Approximate values from a learned model for materials that may not exist

Q: What does ML-HSE06 give for CsNaLaTaO₅ (P4/nmm, tetragonal)?
A: The electronic permittivity is 3.27.

Task: estimate the ML-HSE06, on the structure from r2SCAN+rVV10 result for TiS₂ (P4₂/nmc, tetragonal).
Answer: electronic permittivity in HSE06 10.4

Task: estimate the ML-r2SCAN result for CaMg₇Zn₈Si₁₆As₃₂ (I-4, tetragonal).
Answer: electronic permittivity by r2SCAN 10.2

Q: What does ML-HSE06 give for InGa6MoP2O18 (R3m)?
A: The electronic permittivity is 3.56.

Task: estimate the ML-r2SCAN result for La₆Be₃In₂Ge₃S₂₁ (C2/m, monoclinic).
Answer: electronic permittivity by r2SCAN 6.35

Q: What does ML-r2SCAN give for Ra₃AlP₅O₁₇ (P-1, triclinic)?
A: The electronic permittivity is 2.69.

Q: What does ML-r2SCAN give for BaZnB4F16 (C2/m)?
A: The electronic permittivity is 1.90.

Task: estimate the ML-r2SCAN and HSE06 result for Sr₂Ca(AsO₄)₂ (C2/m, monoclinic).
Answer: electronic permittivity 2.85